Estimates, from a fitted model

For each compound: ML-estimated enthalpy of formation from the elements [eV atom⁻¹]; ML-estimated volume per atom [Å³/atom]
Ge2U3Zr2 -0.47 22
Zn2ScPaO6 (Fm-3m, No. 225) -3.0 12.2
U2TiH4O10 -2.5 12.4
SrThO3 -3.7 16.7
UIn -0.17 25
NpFeO4 -2.6 12.4
U2.3Ti0.7O6 -3.6 13.2
CoPo3 -0.06 27